ML-r2SCAN+U and HSE06 predicts that SrPb2F6 [P-31m] has a static dielectric constant of 19.8.

ML-r²SCAN predicts that La4Al6O15 [C2/c] has a static dielectric constant of 14.8.